formula & symmetry & system & functional & remark & result \\
\hline
Rb2Sc2USe6 & C2/m, #12 & - & ML-r²SCAN+rVV10 & - & hole effective mass m_h* 10.9 m_0 \\
titanium dioxide (110) [P4_2/mnm] covered by potassium tetrachloropalladate(II) (001) [P4/mmm] & - & - & ML-r²SCAN+rVV10 with HSE06 band edges & - & valence band offset E_v(K2PdCl4) − E_v(TiO2) 1.99 eV \\
InxGa1−xSb (x = 0.375)/cadmium selenide grown on BeS(001) & - & - & ML-HSE06 + spin-orbit coupling & this method failed a lab check & conduction band offset E_c(CdSe) − E_c(In0.375Ga0.625Sb) -0.37 eV \\
Y8C3N & R-3m & (10-17) surface & ML-r²SCAN & - & E_vac − E_F 3.00 eV \\
TaNi4Al3 & P4/mmm, #123 & - & ML-r²SCAN+rVV10 & - & compression modulus 194 GPa \\
Yb5HfScPaGa6 & Immm, #71 & - & ML-r²SCAN & - & ω_p 2.05 eV \\
Ba0.5Sr0.5HfO3/SrZr0.75Hf0.25O3 on LSAT(001) & - & - & an ML model of a dielectric-dependent hybrid + spin-orbit coupling & this method failed a lab check & valence band offset E_v(Ba0.5Sr0.5HfO3) − E_v(SrZr0.75Hf0.25O3) 0.08 eV \\
SrSI & C2/m & N on S's site & an ML model of the study of a defect (r²SCAN+rVV10, against HSE06's band edges) & further charges may be stable & ΔE_f of the defect at midgap under optimal growth conditions for its formation 3.87 eV \\
SrLa2Al2O7 & Cmcm, #63 & - & ML-r²SCAN & - & estimated VBM–CBM gap 3.70 eV \\
NbBe/a-HfO2 stack & - & - & ML-r²SCAN & a learned potential made the glass; this method failed a lab check & effective gate work function φ_m,eff 3.71 eV \\
SrF2 & Fm-3m, #225 & - & ML-r²SCAN & without LO-TO splitting & highest Γ-point phonon frequency 286 cm^-1 \\
Zr4O11H6 & C2 & O vacancy, in the growth that favours it most & ML-r²SCAN with HSE06 band edges & further charges may be stable & midgap formation energy 0.73 eV \\
crystalline tantalum nitride/a-HfSiO4 stack & - & - & ML-r²SCAN & a learned potential made the glass; this method failed a lab check & effective gate work function φ_m,eff 4.97 eV \\
Ca2Mg2Sc6Mo9O40 & C2/m & - & ML-r²SCAN & - & r2SCAN-calculated ε_inf 3.63 \\
TaO2 & I4_1/a, #88 & neutral Ta monovacancy, Ta-rich & ML-r²SCAN & - & E_f 1.19 eV \\
InxAl1−xAs (x = 0.375)/In0.875Al0.125As0.3125P0.6875 grown on In0.25Al0.75Sb(001) & - & - & ML-HSE06 + spin-orbit coupling & this method failed a lab check & valence band offset E_v(In0.375Al0.625As) − E_v(In0.875Al0.125As0.3125P0.6875) 0.06 eV \\
TiTaS4 & P6/mmm, #191 & (10-12) facet & ML-RPBE & - & DFT-RPBE adsorption energy E_ads of H -0.10 eV \\
AlSbTeS2 & Cmc2_1, #36 & (010) facet & ML-r²SCAN & - & surface energy per unit area 0.06 J m⁻² \\
Zn2Zr3O8 & P6_3mc, #186 & - & ML-r²SCAN & - & estimated VBM–CBM gap 3.96 eV \\
BaxSr1−xTiO3 (x = 0.5)/strontium stannate grown on Ba0.5Pb0.5TiO3(001) & - & - & an ML model of a dielectric-dependent hybrid + spin-orbit coupling & this method failed a lab check & valence band offset E_v(Ba0.5Sr0.5TiO3) − E_v(SrSnO3) 1.05 eV \\
Sc4SnN3 & P6_3/mmc, #194 & (10-10) facet & an ML model of the study of adsorption in HSE06+D4 (starting from r²SCAN's structures) & - & HSE06-D4 adsorption energy of COOH -2.01 eV \\
Sr3La4O9 & Pc, #7 & Cr-on-Sr substitution & ML-r²SCAN with HSE06 band edges & further charges may be stable & (0/-1) CTL above the VBM 4.05 eV \\
amorphous B-Si-Al-O (cation ratio B:Si:Al = 50:38:12) & - & - & ML-r²SCAN with HSE06's shift & a learned potential made the glass; this method failed a lab check & estimated Tauc gap 7.72 eV \\
amorphous Y62Al32Ba6 oxide & - & - & ML-r²SCAN+rVV10 & a learned potential made the glass & density (d) 4.61 g/cm^3 \\